{"compound": "SrCaAu intermetallic", "space_group": "#62", "system": "(101)-oriented surface", "method": "ML-r2SCAN", "E_ads of CO (r2SCAN) [eV]": -1.3}
{"compound": "yttrium germanide YGe", "space_group": "#225", "system": "(100)-oriented surface", "method": "an ML model of the study of adsorption in HSE06+D4 (starting from r2SCAN's structures)", "H adsorption energy (HSE06+D4) [eV]": -0.6}